Machine-learning estimates, not calculations

| crystal | symmetry | system | theory | result |
|---|---|---|---|---|
| YOF | - | interstitial Ti with charge +4, rhombohedral | ML-estimated HSE06 | rate-limiting migration barrier 1.99 eV |
| ZnTe | F-43m | +4 state of interstitially diffusing W, zinc-blende | estimated r2SCAN | kinetic barrier to long-range diffusion 1.43 eV |
| SiC | P63mc | In on Si moving with a neighbouring V_Si with charge -2, 4H | estimated r2SCAN | energy barrier for diffusion (excluding formation) 3.54 eV |
| germanium | - | interstitial Te with charge 0 | ML-predicted r2SCAN | kinetic barrier to long-range diffusion 1.3 eV |
| Al2O3 | C2/m | Te_O–V_O pair with charge 0, θ-phase | ML-predicted r2SCAN | rate-limiting migration barrier 4.09 eV |
| AlN | P63mc | P on the Al site paired with a Al vacancy with charge -1, wurtzite | surrogate r2SCAN | migration barrier 3.6 eV |
| ZrO2 | - | interstitial Mo atom in charge state +6, monoclinic | ML-predicted r2SCAN | migration enthalpy 2.2 eV |
| CdTe | - | Pd_int with charge +2, zinc-blende | surrogate r2SCAN | migration energy 0.59 eV |
| HfO2 | Pca21 | Ag interstitial, q = -1, polar orthorhombic | ML-estimated r2SCAN | migration energy 1.26 eV |
| SnO2 | P42/mnm | Zr migration by the interstitial mechanism, rutile, charge +2 | ML-predicted r2SCAN | diffusion barrier 1.43 eV |
| TaC | Fm-3m | vacancy-mediated Ge_Ta (V_Ta partner), rock-salt | ML-estimated r2SCAN | migration barrier 4.61 eV |
| HfZrO4 | Pc | Mn_i [0], ordered ferroelectric | ML-HSE06 | kinetic barrier to long-range diffusion 1.88 eV |
| rock-salt MgO | - | Na interstitial, q = +1 | ML-predicted r2SCAN | rate-limiting migration barrier 1.17 eV |
| hexagonal La2O3 | - | vacancy-mediated Cl_O (V_O partner) [+1] | ML-estimated r2SCAN | long-range migration barrier 2.62 eV |
| HfSiO4 | I41/amd | B migration by the interstitial mechanism, zircon-type, charge +1 | estimated r2SCAN | migration barrier 1.25 eV |
| SiGe | F-43m | -1 state of interstitial I atoms, ordered zinc-blende | ML-r2SCAN | migration barrier 1.42 eV |
| WC-type TaN | - | vacancy-mediated Cu_N (V_N partner) | surrogate r2SCAN | migration barrier 4.71 eV |
| Ga2O3 | C2/m | interstitial C, q = -2, β-phase | surrogate HSE06 | hopping barrier for long-range diffusion 1.54 eV |
| Y2O3 | Ia-3 | gallium migration by the vacancy mechanism, bixbyite, on O's site, paired with a vacancy of O, charge +1 | ML-HSE06 | long-range migration barrier 2.49 eV |
| zinc-blende GaAs | - | Sr_Ga with a neighbouring V_Ga in charge state -4 | ML-r2SCAN | migration barrier 2.38 eV |
| zinc-blende GaP | - | 0 state of vacancy-assisted C on P sites (with V_P) | ML-estimated r2SCAN | migration barrier 2.65 eV |
| AlAs | - | interstitial P in charge state -1, zinc-blende | ML-estimated r2SCAN | migration enthalpy 1.02 eV |
| ZnS | F-43m | vanadium migration by the interstitial mechanism, zinc-blende, charge +1 | surrogate r²SCAN | migration barrier 0.96 eV |
| SnO | P4/nmm | migration of interstitial K, tetragonal, charge +1 | ML-estimated HSE06 | hopping barrier for long-range diffusion 0.56 eV |